A fitted model's guesses for materials that may not exist

non-crystalline Al-Ti-P-O (cation ratio Al:Ti:P = 40:39:21)
functional: ML-r2SCAN with HSE06's shift
remark: a learned potential made the glass; this method failed a lab check
predicted Tauc gap: 4.3 eV

amorphous Ge24Sb2P43Te31
functional: ML-r2SCAN with HSE06's shift
remark: a learned potential made the glass; this method failed a lab check
predicted Tauc gap: 0.5 eV

amorphous Si81Ta11B8 oxide
functional: ML-r2SCAN with HSE06's shift
remark: a learned potential made the glass; this method failed a lab check
predicted Tauc gap: 5.9 eV

non-crystalline Al-Ge-B-Si-O (cation ratio Al:Ge:B:Si = 32:24:23:21)
functional: ML-r2SCAN with HSE06's shift
remark: a learned potential made the glass; this method failed a lab check
predicted Tauc gap: 5.4 eV